# Surrogate-model predictions for real and hypothetical materials

Task: estimate the ML-r2SCAN with HSE06 band edges result for PdCoO2 on AlGaAs2(110) (remark: this method failed a lab check).
Answer: electron barrier 0.97 eV

Task: estimate the ML-DFT (r2SCAN) result for NbCu12 [R-3].
Answer: formation energy 0.08 eV per atom

Q: What does ML-DFT (r2SCAN) give for monoclinic MgB12C2 (remark: without LO-TO splitting)?
A: The highest zone-center phonon is 1202 cm⁻¹.

Q: What does ML-hybrid DFT (HSE06) give for La4BiAl2P [P2/m]?
A: The estimated band gap is 0.00 eV.

Q: What does ML-r2SCAN+rVV10 give for Cs5BiWO3 [Cm]?
A: The estimated band gap is 0.42 eV.

Q: What does ML-DFT (r2SCAN) give for a stack with a mixed oxide of tin (75%) and zirconium (25%) between amorphous SiO2 and amorphous HfO2 (remark: a learned potential made the glass; this method failed a lab check; the HfO2 is largely crystalline)?
A: The threshold shift is -0.057 V.

Q: What does ML-r2SCAN+rVV10 give for K6CeIn5Cu3Se14 [P2_1/m]?
A: The electron effective mass is 14.3 electron masses.

Q: What does ML-DFT (r2SCAN) give for a neutral vacant Ni site (VNi) in Hf2Ni2Sr [P4/mbm] (under nickel-rich conditions)?
A: The formation energy is 1.23 eV.